Estimated by a model fitted to DFT

| Crystal | Method | Remark | Result |
|---|---|---|---|
| CaNb2O6(100) (Pbcn) on TiO2(101) (I4_1/amd) | ML-r2SCAN+rVV10 | - | work of interfacial separation 0.7 J/m2 |
| Au(001) bonded to HfC(001) | ML-r2SCAN+rVV10 | this method has passed no lab check, and failed one on pairs that react | work of separation (WoS) 1.99 J/m2 |
| Sr4As2O(110) (I4/mmm) on Cs2P3(111) (Fmmm) | ML-r2SCAN+rVV10 | - | work of interfacial separation 0.47 J/m2 |
| P63mc CdBr2(0001) on F-43m GaAs(111)A | ML-r2SCAN+rVV10 | - | work of interfacial separation 0.28 J/m2 |
| P-6m2 WC(10-10) on Pnnm In4Se3(010) | ML-r2SCAN+rVV10 | this method failed a lab check: work of separation | work of interfacial separation 0.74 J/m2 |
| P4/mmm TiAl(001) on Fd-3m ZrW2(111) | ML-r2SCAN+rVV10 | - | work of interfacial separation 5.76 J/m2 |
| Fm-3m PrH2(111) on Fm-3m LaH2(111) | ML-r2SCAN+rVV10 | - | work of interfacial separation 1.67 J/m2 |
| ScGe(001) (Cmcm) on Li2PdO2(001) (Immm) | ML-r2SCAN+rVV10 | this method failed a lab check: work of separation | work of interfacial separation 1.39 J/m2 |
| Pm-3m TiRe(100) on Cmcm TaB(001) | ML-r2SCAN+rVV10 | - | work of interfacial separation 6.33 J/m2 |
| Fm-3m Co(100) on Pm-3m LaPb3(100) | ML-r2SCAN+rVV10 | - | work of interfacial separation 2.68 J/m2 |
| ThRh3(111) (Pm-3m) on Si(111) (Fd-3m) | ML-r2SCAN+rVV10 | this method failed a lab check: work of separation | work of interfacial separation 3.64 J/m2 |
| Cu3Sn(021) (Pmmn) on IrSi(010) (Pnma) | ML-r2SCAN+rVV10 | - | work of interfacial separation 2.66 J/m2 |
| Ru2Si(001) (Pnma) on Ru(10-11) (P6_3/mmc) | ML-r2SCAN+rVV10 | - | work of interfacial separation 4.88 J/m2 |
| Ti5Si3(10-10) (P6_3/mcm) on KNdS2(10-14) (R-3m) | ML-r2SCAN+rVV10 | this method failed a lab check: work of separation | work of interfacial separation 1.61 J/m2 |
| SrHg(100) (Pm-3m) on Y2MoO6(100) (C2/c) | ML-r2SCAN+rVV10 | this method failed a lab check: work of separation | work of interfacial separation 2.16 J/m2 |
| PdHg(101) (P4/mmm) on AgAlO2(11-20) (P6_3/mmc) | ML-r2SCAN+rVV10 | this method failed a lab check: work of separation | work of interfacial separation 1.05 J/m2 |
| Im-3m Na(110) on Pm-3m BaSnO3(110) | ML-r2SCAN+rVV10 | this method failed a lab check: work of separation | work of interfacial separation 1.5 J/m2 |
| Pm-3m PrMg(111) on P3121 AlAsO4(0001) | ML-r2SCAN+rVV10 | this method failed a lab check: work of separation | work of interfacial separation 2.72 J/m2 |
| RuO2(101) (P4_2/mnm) on Pd3Te2(021) (Cmcm) | ML-r2SCAN+rVV10 | - | work of interfacial separation 1.22 J/m2 |
| FeF2(101) (P4_2/mnm) on SiSe2(100) (Ibam) | ML-r2SCAN+rVV10 | - | work of interfacial separation 0.22 J/m2 |
| I4/mcm Mo2B(001) on R-3m NaTmS2(10-14) | ML-r2SCAN+rVV10 | this method failed a lab check: work of separation | work of interfacial separation 1.95 J/m2 |
| ZrN(100) (Fm-3m) on VB(010) (Cmcm) | ML-r2SCAN+rVV10 | - | work of interfacial separation 2.89 J/m2 |
| YPt3(100) (Pm-3m) on GeTe(110) (Fm-3m) | ML-r2SCAN+rVV10 | this method failed a lab check: work of separation | work of interfacial separation 2.62 J/m2 |
| Ge(111) (Fd-3m) on Rb2TeCl6(111) (Fm-3m) | ML-r2SCAN+rVV10 | - | work of interfacial separation 0.4 J/m2 |